Estimated by a model fitted to DFT

compound  method  remark  result
tetragonal NbGa3(112)/cubic zirconium nitride (100) interface  estimated r2SCAN+rVV10  -  work of separation per unit area 2.01 J m⁻²
cubic Nb3Pt(100)/rhombohedral antimony(0001) interface  estimated r2SCAN+rVV10  -  work of separation per unit area 2.49 J m⁻²
P63/mmc Mo2GaC(0001) on P21/m Ir4Si5(100)  estimated r2SCAN+rVV10  -  work of separation per unit area 3.97 J m⁻²
P213 RuGe(100) on F-43m GaP(100)  estimated r2SCAN+rVV10  -  work of separation per unit area 2.33 J m⁻²
Pm-3m LaPd3(110) on Fd-3m HfMo2(110)  estimated r2SCAN+rVV10  -  work of separation per unit area 4.18 J m⁻²
cubic LaRh2(111)/tantalum nitride (11-20) [P-62m] interface  estimated r2SCAN+rVV10  -  work of separation per unit area 2.76 J m⁻²
Pnnm CrB4(100) on P63/mmc Mg(0001)  estimated r2SCAN+rVV10  -  work of separation per unit area 2.97 J m⁻²
rhodium(111)/Al-terminated aluminum diboride (0001)  estimated r2SCAN+rVV10  this method has passed no lab check, and failed one on pairs that react  interface separation energy 5.14 J m⁻²
I4/mcm Ta2B(001) on Im-3m Li(100)  estimated r2SCAN+rVV10  -  work of separation per unit area 2.1 J m⁻²
P63/mmc MnBi(10-10) on C2/c Cu6Sn5(001)  estimated r2SCAN+rVV10  -  work of separation per unit area 1.48 J m⁻²
cubic SmRh(110)/hexagonal cobalt(0001) interface  estimated r2SCAN+rVV10  -  work of separation per unit area 3.24 J m⁻²
orthorhombic zirconium disilicide (010)/cubic barium fluoride (110) interface  estimated r2SCAN+rVV10  this method failed a lab check: work of separation  work of separation per unit area 0.76 J m⁻²
Im-3m Li(111) on I4/mmm Sr4As2O(101)  estimated r2SCAN+rVV10  this method failed a lab check: work of separation  work of separation per unit area 0.86 J m⁻²
cubic ErNiSb(110)/orthorhombic Sr2GeSe4(010) interface  estimated r2SCAN+rVV10  -  work of separation per unit area 1.13 J m⁻²
P63/mmc Ti2AlN(0001) on P6/mmm TiB2(10-12)  estimated r2SCAN+rVV10  -  work of separation per unit area 4.49 J m⁻²
cubic TiTc(110)/cubic indium monotelluride (100) interface  estimated r2SCAN+rVV10  -  work of separation per unit area 2.23 J m⁻²
P213 PdGa(100) on I41/amd MoB(001)  estimated r2SCAN+rVV10  -  work of separation per unit area 3 J m⁻²
P63/mmc Be(0001) on Pm-3m TiIr3(110)  estimated r2SCAN+rVV10  -  work of separation per unit area 5.21 J m⁻²
Im-3m Ta(110) on P63/mcm Y5Ge3(0001)  estimated r2SCAN+rVV10  -  work of separation per unit area 3.01 J m⁻²
Sn(100) on Y2Si2O7(111) (thortveitite structure)  estimated r2SCAN+rVV10  this method failed a lab check: a work of adhesion's change between two substrates  interface separation energy 0.54 J m⁻²
hexagonal cobalt(10-10)/cubic aluminum(100) interface  estimated r2SCAN+rVV10  -  work of separation per unit area 3.67 J m⁻²
tetragonal SrGa4(101)/cubic YPt3(100) interface  estimated r2SCAN+rVV10  -  work of separation per unit area 3.82 J m⁻²
orthorhombic lanthanum ferrite (100)/orthorhombic antimony trisulfide (100) interface  estimated r2SCAN+rVV10  -  work of separation per unit area 0.54 J m⁻²
cubic NdHg(111)/trigonal magnesium chloride (0001) interface  estimated r2SCAN+rVV10  this method failed a lab check: work of separation  work of separation per unit area 0.23 J m⁻²
orthorhombic scandium digermanide (010)/monoclinic zirconium tritelluride (10-1) interface  estimated r2SCAN+rVV10  -  work of separation per unit area 1.6 J m⁻²
cubic copper disulfide (100)/cubic BaNbO3(100) interface  estimated r2SCAN+rVV10  -  work of separation per unit area 1.83 J m⁻²
P63/mmc LaSeF(10-10) on P4/nmm PbClF(001)  estimated r2SCAN+rVV10  -  work of separation per unit area 0.53 J m⁻²
cubic tantalum(100)/trigonal silica(10-11) interface  estimated r2SCAN+rVV10  this method failed a lab check: work of separation  work of separation per unit area 3.18 J m⁻²
cubic NbIr3(110)/orthorhombic platinum monogermanide (001) interface  estimated r2SCAN+rVV10  -  work of separation per unit area 4.02 J m⁻²
P63/mmc C(0001) on I4/mmm Gd2BiO2(001)  estimated r2SCAN+rVV10  -  work of separation per unit area 1.32 J m⁻²
cubic Nb3Pt(100)/orthorhombic yttrium scandate (100) interface  estimated r2SCAN+rVV10  this method failed a lab check: work of separation  work of separation per unit area 2.37 J m⁻²
cubic Cu3Au(111)/tetragonal indium(101) interface  estimated r2SCAN+rVV10  -  work of separation per unit area 1.84 J m⁻²